These calculated values have been blurred a little, so none is exact

At the approximate HSE06 level, N_Si + V_Si complex carrying total charge -2 in 4H-SiC (unpaired electrons: 1) shows an activation energy for migration (within the (0 0 1) plane) of 6.37 eV.
According to approximate HSE06, the O vacancy beside substitutional N on the O sublattice in θ-Al2O3 has a charge-neutral pair binding energy of 1.48 eV.
At the approximate HSE06 level, a Si_Hf substitution paired with substitutional Zr on the Hf sublattice in ferroelectric orthorhombic HfO2 shows a transition level above valence band (-1/-2) of 4.95 eV.
According to approximate HSE06, Al substituting for Si paired with an O_i interstitial in silicon has a binding energy of the -1 complex of -0.07 eV.